Na2CuSe2O8    ML-estimated refractive index    1.65